A fitted model's guesses for materials that may not exist (not first-principles results).

ML-r2SCAN meta-GGA run on CsYZnO3 (Cmcm, #63) finished: CBM effective mass = 0.4 m0
an ML model of a dielectric-dependent hybrid + spin-orbit coupling run on SrSnO3/NaSbO3 interface on LaGaO3(001) (remark: this method failed a lab check) finished: conduction band discontinuity ΔEc (positive if higher in NaSbO3) = -1.6 eV
ML-HSEsol run on Zn16PbCd15Sb31Cl (P1) finished: predicted bandgap energy = 0.5 eV
ML-r2SCAN meta-GGA run on K2NpMoO6 (F-43m) finished: formation enthalpy = -2.6 eV atom⁻¹
ML-r2SCAN meta-GGA run on melt-quenched amorphous Fe84P10Si6 (remark: a learned potential made the glass; the modulus is about 15% above a fully relaxed glass's) finished: Young modulus = 148 GPa
ML-r²SCAN with HSE06 band edges run on CaGe on top of c-BN (001) (remark: this method failed a lab check) finished: ΦBn = 2.9 eV
ML-HSE06 hybrid DFT run on MoB2O6(10-1) surface (P21, #4), from the bulk band edges finished: ionisation energy = 9.7 eV
ML-HSE06 hybrid DFT run on CaMn2SbN (Cmcm, #63) finished: predicted bandgap energy = 0.3 eV
ML-r2SCAN meta-GGA run on TiCr2 on top of Ge (111) finished: interface energy per unit area = 0.3 J m⁻²
ML-r2SCAN meta-GGA run on melt-quenched amorphous Fe67Zr17Au9Y7 (remark: a learned potential made the glass) finished: ΔEf = 0.0 eV atom⁻¹
ML-r2SCAN meta-GGA run on KSrBi2 (P4/mmm, #123) finished: bulk modulus B = 27 GPa
ML-r²SCAN+rVV10 with HSE06 band edges run on 1T-TaSe2/single-layer PtSe2 junction (remark: this method failed a lab check) finished: ΦBn = 0.9 eV
ML-r²SCAN+rVV10 run on MgCl2 (0001)/Si (111) interface, coincidence cell 3 (remark: this method failed a lab check) finished: ideal work of separation = 0.2 J m⁻²
ML-r2SCAN meta-GGA run on aluminum antimonide(110) surface (Fm-3m, #225) finished: vacuum work function = 4.7 eV
ML-r²SCAN+U run on Sr4Cu2WMoO12 (P4/m) finished: bulk modulus B = 140 GPa
ML-HSE06 hybrid DFT run on BaRh2Ge2 (P21/c) finished: predicted bandgap energy = 0.0 eV